Formula, Space group, Functional, Remark, Result
P-3m1 Ta2C(10-10) on I-42d CuGaS2(110), -, ML-r2SCAN+rVV10, this method failed a lab check, work of separation W_sep 3.07 J/m²
Ti3Ga19O29, P2/m, ML-r2SCAN+U+rVV10, -, formation energy per atom -2.19 eV/atom